These calculated values have been blurred a little, so none is exact

zincblende AlAs in F-43m, cubic, diffusion of interstitial Fe, q = 0, unpaired electrons: 2 | approximate HSE06 | barrier to long-range migration in three dimensions 0.83 eV
GeO2 in P3121, Co migration by the interstitial mechanism, α-quartz, charge +2, unpaired electrons: 3 | approximate HSE06 | [0 0 1] migration barrier 0.47 eV